# Learned estimates of DFT results for possibly hypothetical materials

With ML-r2SCAN+rVV10 with HSE06 band edges, we obtain for Ba<sub>Li</sub> in Li<sub>2</sub>BaSiS<sub>4</sub> in I-42m (defect formation energy minimized over growth conditions) (remark: further charges may be stable) a formation energy (E<sub>F</sub> = E<sub>g</sub>/2) of 1.64 eV.
Calculations on Pd on Cs's site in Cs2PdAuO4 in Amm2 (in the growth that favours it most) with ML-r2SCAN with HSE06 band edges (remark: further charges may be stable) yield a formation energy (E<sub>F</sub> = E<sub>g</sub>/2) of 1.92 eV.